Machine-learning estimates, not calculations

When TiSi2(001) (Fddd) grown on LaCuOSe(101) is calculated with estimated r2SCAN+rVV10 (remark: this method failed a lab check: work of separation), the work per unit area to separate the interface into two free surfaces is 1.48 J/m^2. When Pm-3m Fe4N(100) on Pnma YScO3(100) is calculated with estimated r2SCAN+rVV10 (remark: this method failed a lab check: work of separation), the work per unit area to separate the interface into two free surfaces is 2.15 J/m^2. When Sc(0001) on SnO2(101) (rutile structure) is calculated with estimated r2SCAN+rVV10 (remark: this method failed a lab check: a work of adhesion's change between two substrates), the reversible work per unit area to separate the interface into two free surfaces is 6.82 J/m^2. We ran estimated r2SCAN+rVV10 on Cu2MgSiSe4(110) grown on TbVO4(110) and found that its work per unit area to separate the interface into two free surfaces is 0.72 J/m^2. We ran estimated r2SCAN+rVV10 on FeRh(110) grown on CaCd2P2(10-11) (remark: this method failed a lab check: work of separation) and found that its work per unit area to separate the interface into two free surfaces is 1.88 J/m^2. We ran estimated r2SCAN+rVV10 on Fm-3m HfB12(100) on P6/mmm TaB2(0001) and found that its work per unit area to separate the interface into two free surfaces is 4.99 J/m^2. When P63/mmc La(0001) on Pm-3m VIr3(100) is calculated with estimated r2SCAN+rVV10, the work per unit area to separate the interface into two free surfaces is 4.12 J/m^2. When TiAl3(112) grown on PdHg(101) is calculated with estimated r2SCAN+rVV10, the work per unit area to separate the interface into two free surfaces is 2.68 J/m^2. When Cu(100) grown on LiTl(110) is calculated with estimated r2SCAN+rVV10, the work per unit area to separate the interface into two free surfaces is 2.08 J/m^2. We ran estimated r2SCAN+rVV10 on Pd3S(110) grown on BaF2(111) (remark: this method failed a lab check: work of separation) and found that its work per unit area to separate the interface into two free surfaces is 0.46 J/m^2. When RuSb2(110) grown on ScAl3C3(0001) is calculated with estimated r2SCAN+rVV10, the work per unit area to separate the interface into two free surfaces is 1.83 J/m^2. We ran estimated r2SCAN+rVV10 on the Re-ended ReB2(0001)/Au(001) interface (remark: this method has passed no lab check, and failed one on pairs that react) and found that its reversible work per unit area to separate the interface into two free surfaces is 3.59 J/m^2. We ran estimated r2SCAN+rVV10 on Cmc21 Al4CO4(110) on P-3m1 CaI2(0001) and found that its work per unit area to separate the interface into two free surfaces is 0.17 J/m^2. When Sn(110) grown on BaCu2Se2(001) is calculated with estimated r2SCAN+rVV10 (remark: this method failed a lab check: work of separation), the work per unit area to separate the interface into two free surfaces is 1.25 J/m^2. When Fm-3m NbN(100) on I4/mmm Ca4Sb2O(001) is calculated with estimated r2SCAN+rVV10 (remark: this method failed a lab check: work of separation), the work per unit area to separate the interface into two free surfaces is 0.89 J/m^2. When MgSiAs2(100) grown on ilmenite-type CaSnO3(01-12) is calculated with estimated r2SCAN+rVV10, the work per unit area to separate the interface into two free surfaces is 1.69 J/m^2. When NiS(02-21) grown on HfSiS(001) is calculated with estimated r2SCAN+rVV10, the work per unit area to separate the interface into two free surfaces is 0.73 J/m^2. We ran estimated r2SCAN+rVV10 on YPd3(111) grown on NbGe2(0001) and found that its work per unit area to separate the interface into two free surfaces is 3.1 J/m^2. When NbGe2(0001) grown on bcc W(110) is calculated with estimated r2SCAN+rVV10, the work per unit area to separate the interface into two free surfaces is 4.47 J/m^2. When hexagonal NbN(10-10) grown on MnIr(110) is calculated with estimated r2SCAN+rVV10, the work per unit area to separate the interface into two free surfaces is 3.11 J/m^2. When the TiSi-ended Ti5Si3(10−11)/TiAl(101) interface is calculated with estimated r2SCAN+rVV10 (remark: this method has passed no lab check, and failed one on pairs that react), the reversible work per unit area to separate the interface into two free surfaces is 3.19 J/m^2. When Fm-3m YH2(111) on Fm-3m NiSi2(111) is calculated with estimated r2SCAN+rVV10, the work per unit area to separate the interface into two free surfaces is 2.68 J/m^2. When LaOCl(001) grown on ZnCr2O4(100) is calculated with estimated r2SCAN+rVV10, the work per unit area to separate the interface into two free surfaces is 1.33 J/m^2. We ran estimated r2SCAN+rVV10 on Mo(110) grown on MoSi2(001) and found that its work per unit area to separate the interface into two free surfaces is 4.63 J/m^2. When YRh2(100) grown on Hf2Si(101) is calculated with estimated r2SCAN+rVV10, the work per unit area to separate the interface into two free surfaces is 4.18 J/m^2. We ran estimated r2SCAN+rVV10 on the ScN(001)/Cr(110) interface (remark: this method failed its lab check) and found that its reversible work per unit area to separate the interface into two free surfaces is 2.04 J/m^2. We ran estimated r2SCAN+rVV10 on Pnma PtGe(001) on P63/mmc Zn(0001) and found that its work per unit area to separate the interface into two free surfaces is 1.66 J/m^2. When the α-cristobalite-structured SiO2(111)/Mg(0001) interface is calculated with estimated r2SCAN+rVV10 (remark: this method failed a lab check: a work of adhesion's change between two substrates), the reversible work per unit area to separate the interface into two free surfaces is 0.86 J/m^2. We ran estimated r2SCAN+rVV10 on the CaMoO4(112)/Mo(110) interface (remark: this method failed a lab check: a work of adhesion's change between two substrates) and found that its reversible work per unit area to separate the interface into two free surfaces is 1.38 J/m^2. When Ti2AlC(0001) grown on ScNbO4(110) is calculated with estimated r2SCAN+rVV10 (remark: this method failed a lab check: work of separation), the work per unit area to separate the interface into two free surfaces is 2.71 J/m^2. We ran estimated r2SCAN+rVV10 on Pm-3m CoAl(110) on P2/c MgWO4(010) (remark: this method failed a lab check: work of separation) and found that its work per unit area to separate the interface into two free surfaces is 0.81 J/m^2. We ran estimated r2SCAN+rVV10 on Ba3GeO(010) grown on CaCN2(01-12) and found that its work per unit area to separate the interface into two free surfaces is 0.71 J/m^2.